- Y4PdPt5 [C2/m]: ML-r²SCAN predicted band gap 0.00 eV
- V₉Zn₁₄Cr₇ [C2/m, no. 12]: ML-r²SCAN predicted band gap 0.00 eV